Values estimated by a neural network (not simulated directly):

Calculations on a neutral vacancy on the Ra sublattice (V_Ra) in Ra3In4O9 (P-1) (Ra-rich) with ML-DFT (r2SCAN) yield a unrelaxed formation energy of 9.5 eV.